Rough figures, taken from calculations and perturbed at random.

Turning to the Pt host with Sc solute at T = 500 K, the approximate DFT (r2SCAN) E_seg,min amounts to -0.1 eV.
For a system consisting of the Pd host with C solute at T = 900 K, the approximate DFT (r2SCAN) E_seg,min is -0.73 eV.
The table lists the approximate DFT (r2SCAN) migration barrier along [0 0 1] for Au_i migration in ZrSiO4 (I41/amd, zircon-type, singly negative) as 0.33 eV.
If you need the interfacial segregation energy (Si bulk reference) for substitutional Tl on Ge or Si sites at the Si0.5Ge0.5/Si(111) interface (at a coverage of 0.65 × 10¹⁴ atoms cm⁻²) (remark: the alloy is an ordered stand-in), approximate DFT (r2SCAN) gives about -0.1 eV.
